{"formula": "rhombohedral Ca₂Cu₂Te₃", "sg": "#166", "case": "at 300 K", "xc": "ML-DFT-r2SCAN", "isotopically pure lattice thermal conductivity [W/(m K)]": 1.7}
{"formula": "CaGa2Al2O7", "sg": "P2/c", "case": "at 300 K", "xc": "ML-DFT-r2SCAN", "isotopically pure lattice thermal conductivity [W/(m K)]": 4}
{"formula": "orthorhombic Sr₄OS₃", "sg": "#25", "case": "temperature: 300", "xc": "ML-r²SCAN+rVV10", "mean lattice thermal conductivity with one isotope of each element at 300 K by the Boltzmann equation in r2SCAN [W/(m K)]": 4}
{"formula": "GaBiPb2Se4", "sg": "P21/m", "case": "at 300 K", "xc": "ML-r²SCAN+rVV10", "isotopically pure lattice thermal conductivity [W/(m K)]": 0.8}
{"formula": "orthorhombic InCoPtO₄", "sg": "#74", "case": "at 300 K", "xc": "ML-r²SCAN+U", "isotopically pure lattice thermal conductivity [W/(m K)]": 19}
{"formula": "orthorhombic Lu₂CoMnO₆", "sg": "#36", "case": "at 300 K", "xc": "ML-r²SCAN+U", "isotopically pure lattice thermal conductivity [W/(m K)]": 6}
{"formula": "La2Y4Se9", "sg": "R-3", "case": "at 300 K", "xc": "ML-r²SCAN+rVV10", "isotopically pure lattice thermal conductivity [W/(m K)]": 1.5}
{"formula": "cubic Li₂CuP", "sg": "#216", "case": "at 300 K", "xc": "ML-r²SCAN+rVV10", "isotopically pure lattice thermal conductivity [W/(m K)]": 4}
{"formula": "ZnCO3", "sg": "P3121", "case": "at 300 K", "xc": "ML-DFT-r2SCAN", "isotopically pure lattice thermal conductivity [W/(m K)]": 2.5}
{"formula": "tetragonal Ag₂BeSiTe₄", "sg": "#82", "case": "temperature: 300", "xc": "ML-DFT-r2SCAN", "mean lattice thermal conductivity with one isotope of each element at 300 K by the Boltzmann equation in r2SCAN [W/(m K)]": 1.6}
{"formula": "tetragonal ordered Mg₀.₅Hg₀.₅ZrAsP", "sg": "#82", "case": "at 300 K", "xc": "ML-DFT-r2SCAN", "isotopically pure lattice thermal conductivity [W/(m K)]": 2.9}
{"formula": "tetragonal Al₂GeO", "sg": "#122", "case": "at 300 K", "xc": "ML-DFT-r2SCAN", "isotopically pure lattice thermal conductivity [W/(m K)]": 8}
{"formula": "orthorhombic NaSnGeN₃", "sg": "#36", "case": "at 300 K", "xc": "ML-DFT-r2SCAN", "isotopically pure lattice thermal conductivity [W/(m K)]": 25}
{"formula": "rhombohedral SrPb₃S₄", "sg": "#166", "case": "at 300 K", "xc": "ML-DFT-r2SCAN", "isotopically pure lattice thermal conductivity [W/(m K)]": 1.3}
{"formula": "orthorhombic YBS₃", "sg": "#33", "case": "at 300 K", "xc": "ML-DFT-r2SCAN", "isotopically pure lattice thermal conductivity [W/(m K)]": 2.0}
{"formula": "cubic TlFe₂CoO₄", "sg": "#225", "case": "at 300 K", "xc": "ML-DFT-r2SCAN", "isotopically pure lattice thermal conductivity [W/(m K)]": 5}
{"formula": "monoclinic ThTe₂I₂", "sg": "#12", "case": "at 300 K", "xc": "ML-DFT-r2SCAN", "isotopically pure lattice thermal conductivity [W/(m K)]": 0.8}
{"formula": "LiMoO2", "sg": "P-1", "case": "temperature: 300", "xc": "ML-DFT-r2SCAN", "mean lattice thermal conductivity with one isotope of each element at 300 K by the Boltzmann equation in r2SCAN [W/(m K)]": 8}
{"formula": "monoclinic CsTmSiS₄", "sg": "#4", "case": "at 300 K", "xc": "ML-DFT-r2SCAN", "isotopically pure lattice thermal conductivity [W/(m K)]": 1.0}
{"formula": "trigonal AgBiS₂", "sg": "#156", "case": "at 300 K", "xc": "ML-DFT-r2SCAN", "isotopically pure lattice thermal conductivity [W/(m K)]": 0.7}
{"formula": "Cu2ZnGeSe2Te2", "sg": "R3", "case": "at 300 K", "xc": "ML-DFT-r2SCAN", "isotopically pure lattice thermal conductivity [W/(m K)]": 6}
{"formula": "triclinic Sr₇Hg₂Ge₂As₂P₆", "sg": "#2", "case": "at 300 K", "xc": "ML-DFT-r2SCAN", "isotopically pure lattice thermal conductivity [W/(m K)]": 1.3}
{"formula": "Ba2YBiO6", "sg": "R-3", "case": "at 300 K", "xc": "ML-r²SCAN+rVV10", "isotopically pure lattice thermal conductivity [W/(m K)]": 1.5}
{"formula": "cubic Cd₂P₅", "sg": "#216", "xc": "ML-r²SCAN+rVV10", "mean lattice thermal conductivity with one isotope of each element at 300 K by the Boltzmann equation in r2SCAN [W/(m K)]": 4}
{"formula": "orthorhombic Sr₂PtH₆", "sg": "#64", "xc": "ML-DFT-r2SCAN", "mean lattice thermal conductivity with one isotope of each element at 300 K by the Boltzmann equation in r2SCAN [W/(m K)]": 4}
{"formula": "hexagonal BaThN₂", "sg": "#194", "case": "at 300 K", "xc": "ML-DFT-r2SCAN", "isotopically pure lattice thermal conductivity [W/(m K)]": 4}
{"formula": "monoclinic BaAgZnO₃", "sg": "#14", "case": "at 300 K", "xc": "ML-DFT-r2SCAN", "isotopically pure lattice thermal conductivity [W/(m K)]": 2.2}
{"formula": "Zn2AlSbN4", "sg": "R3m", "case": "temperature: 300", "xc": "ML-r²SCAN+rVV10", "mean lattice thermal conductivity with one isotope of each element at 300 K by the Boltzmann equation in r2SCAN [W/(m K)]": 40}
{"formula": "triclinic Sr₂Pb₄(OH)₂S₅", "sg": "#2", "case": "temperature: 300", "xc": "ML-r²SCAN+rVV10", "mean lattice thermal conductivity with one isotope of each element at 300 K by the Boltzmann equation in r2SCAN [W/(m K)]": 1.0}
{"formula": "monoclinic Ba₂ZnP₂", "sg": "#14", "case": "at 300 K", "xc": "ML-r²SCAN+rVV10", "isotopically pure lattice thermal conductivity [W/(m K)]": 1.8}
{"formula": "orthorhombic PrPO₄", "sg": "#44", "xc": "ML-DFT-r2SCAN", "mean lattice thermal conductivity with one isotope of each element at 300 K by the Boltzmann equation in r2SCAN [W/(m K)]": 6}
{"formula": "Ba8AgP5", "sg": "P1", "case": "at 300 K", "xc": "ML-DFT-r2SCAN", "isotopically pure lattice thermal conductivity [W/(m K)]": 0.9}